{"compound": "sodium metaniobate (NaNbO₃)", "space_group": "Amm2", "system": "(100)-oriented surface", "method": "ML-r²SCAN", "ionization potential (IP) [eV]": 5.5}
{"compound": "tin(IV) oxide (SnO₂)", "space_group": "Pbcn", "system": "(111)-oriented surface", "method": "ML-r²SCAN", "ionization potential (IP) [eV]": 7.4}
{"compound": "SrCaGa₄Te₄Se₄(103)", "space_group": "I4̄2m", "method": "ML-r2SCAN+rVV10", "ionization potential (IP) [eV]": 5.6}
{"compound": "gadolinium orthosilicate (Gd₂SiO₅)", "space_group": "P2₁/c", "system": "(100)-oriented surface", "method": "ML-r²SCAN", "ionization potential (IP) [eV]": 5.9}
{"compound": "Sr2MnO4", "space_group": "P21/c", "system": "(001) surface", "method": "ML-r²SCAN", "ionization potential (IP) [eV]": 3.2}
{"compound": "Rb₆Sn₂(BO₃)₄(SO₄)", "space_group": "Fd3̄", "system": "(311)-oriented surface", "method": "ML-r²SCAN", "ionization potential (IP) [eV]": 4.0}
{"compound": "yttrium diselenide (YSe₂)", "space_group": "P2₁/c", "system": "(100)-oriented surface", "method": "ML-r2SCAN+rVV10", "ionization potential (IP) [eV]": 5.6}
{"compound": "GeSeS(011)", "space_group": "P2₁/c", "method": "ML-r2SCAN+rVV10", "ionization potential (IP) [eV]": 6.2}
{"compound": "LiBaAgGeSe₄(100)", "space_group": "I4̄", "method": "ML-r2SCAN+rVV10", "ionization potential (IP) [eV]": 5.5}
{"compound": "K₃AcBi₂S₆(101̄)", "space_group": "C2/m", "method": "ML-r²SCAN", "ionization potential (IP) [eV]": 4.9}
{"compound": "TlPbF₃(010)", "space_group": "Ima2", "method": "ML-r2SCAN+rVV10", "ionization potential (IP) [eV]": 6.2}
{"compound": "MgSiN2", "space_group": "R32", "system": "(10-14) surface", "method": "ML-r²SCAN", "ionization potential (IP) [eV]": 4.5}
{"compound": "K₂CuP₂O₇(013)", "space_group": "Pnma", "method": "ML-r²SCAN", "ionization potential (IP) [eV]": 5.7}
{"compound": "Si4HgTe6Se3", "space_group": "P2/c", "system": "(011) surface", "method": "ML-r²SCAN", "ionization potential (IP) [eV]": 5.4}
{"compound": "TaSiH₉N₄F₁₂(112̄0)", "space_group": "R3m", "method": "ML-r2SCAN+rVV10", "ionization potential (IP) [eV]": 8.3}
{"compound": "zinc metatitanate (ZnTiO₃)", "space_group": "R3c", "system": "(112̄0)-oriented surface", "method": "ML-r2SCAN+U", "ionization potential (IP) [eV]": 7.0}
{"compound": "GdIBr(112̄0)", "space_group": "P6₃mc", "method": "ML-r2SCAN+rVV10", "ionization potential (IP) [eV]": 4.0}
{"compound": "Ac₂Cd₇Hg₂Te₈S₄(010)", "space_group": "Pc", "method": "ML-r2SCAN+rVV10", "ionization potential (IP) [eV]": 5.6}
{"compound": "ZnMg2O3", "space_group": "Cmc21", "system": "(100) surface", "method": "ML-r²SCAN", "ionization potential (IP) [eV]": 6.0}
{"compound": "Sr₂WO₅(100)", "space_group": "Pnma", "method": "ML-r²SCAN", "ionization potential (IP) [eV]": 5.5}
{"compound": "trihafnium tetranitride (Hf₃N₄)", "space_group": "P6₃/m", "system": "(101̄2)-oriented surface", "method": "ML-r²SCAN", "ionization potential (IP) [eV]": 4.7}
{"compound": "Sc₄AlGa₃S₁₂(112̄0)", "space_group": "P31c", "method": "ML-r2SCAN+rVV10", "ionization potential (IP) [eV]": 6.2}
{"compound": "lithium persulfide (Li₂S₂)", "space_group": "P6₃/mmc", "system": "(101̄0)-oriented surface", "method": "ML-r²SCAN", "ionization potential (IP) [eV]": 4.1}
{"compound": "Ca3Sc2SiBi2O12", "space_group": "Cm", "system": "(010) surface", "method": "ML-r²SCAN", "ionization potential (IP) [eV]": 5.5}